Predictions of a model fitted to DFT for possibly hypothetical materials.

formula & method & remark & ΔE_f [eV per atom] \\
\hline
amorphous Si78Ni22 oxide & ML-r2SCAN+rVV10 & a learned potential made the glass & -2.79 \\
non-crystalline Si0.51B0.21Ta0.18Zr0.1O0.85N0.76 & ML-r2SCAN+rVV10 & a learned potential made the glass & -2.01 \\
non-crystalline Si0.88Ta0.12O1.45N0.41 & ML-r2SCAN+rVV10 & a learned potential made the glass & -2.47 \\
a-Zr89B11 & ML-r2SCAN meta-GGA & a learned potential made the glass & 0.02 \\
non-crystalline In2O3-SnO2-Ga2O3 (34.3 mol% In2O3 and 11.7 mol% Ga2O3, balance SnO2) & ML-r2SCAN+rVV10 & a learned potential made the glass & -1.81 \\
non-crystalline B2O3-SiO2-HfO2 (molar ratio 20.5:42.2:37.3) & ML-r2SCAN+rVV10 & a learned potential made the glass & -3.04 \\
non-crystalline ZnO-SiO2-SnO2-GeO2 (molar ratio 43:28:15:14) & ML-r2SCAN+rVV10 & a learned potential made the glass & -2.07 \\
non-crystalline Si69H20Ta11 (ρ = 2.384 g/cm³) & ML-r2SCAN+rVV10 & a learned potential made the glass & 0.17 \\
amorphous Si84Ta12Mg4 oxide & ML-r2SCAN+rVV10 & a learned potential made the glass & -2.96 \\
non-crystalline C79H21 (ρ = 1.914 g/cm³) & ML-r2SCAN+rVV10 & a learned potential made the glass & 0.36 \\
non-crystalline CaO-B2O3-MgO (molar ratio 85.1:10.5:4.4) & ML-r2SCAN+rVV10 & a learned potential made the glass & -3.04 \\
non-crystalline C97H3 (ρ = 3.084 g/cm³) & ML-r2SCAN+rVV10 & a learned potential made the glass & 0.57 \\
non-crystalline HfO2-Nb2O5-SiO2 (molar ratio 76:11.7:12.3) & ML-r2SCAN+rVV10 & a learned potential made the glass & -3.44 \\
a-Fe79Zr14Si7 (ρ = 2.049 g/cm³) & ML-r2SCAN+rVV10 & a learned potential made the glass & 0.09 \\
amorphous Co46Hf30Zr24 oxynitride with 9% N & ML-r2SCAN+rVV10 & a learned potential made the glass & -2.84 \\
non-crystalline B2O3-Nb2O5 (molar ratio 93:7) & ML-r2SCAN+rVV10 & a learned potential made the glass & -2.57 \\
non-crystalline Ge40Sb35Nb14S11 & ML-r2SCAN+rVV10 & a learned potential made the glass & -0.02 \\
non-crystalline Si0.53Y0.47O1.07N0.46 & ML-r2SCAN+rVV10 & a learned potential made the glass & -2.81 \\
non-crystalline As44Se33Zr23 & ML-r2SCAN+rVV10 & a learned potential made the glass & -0.60 \\
non-crystalline Te61Ge34Sb5 & ML-r2SCAN+rVV10 & a learned potential made the glass & 0.06 \\
amorphous Ge48Sb24Se28 & ML-r2SCAN+rVV10 & a learned potential made the glass & 0.02 \\
non-crystalline S37Sb23Ge23Se17 & ML-r2SCAN+rVV10 & a learned potential made the glass & -0.16 \\
amorphous Sc19Ag81 & ML-r2SCAN+rVV10 & a learned potential made the glass & -0.11 \\
a-Co65P30Ga5 & ML-r2SCAN meta-GGA & a learned potential made the glass & -0.23 \\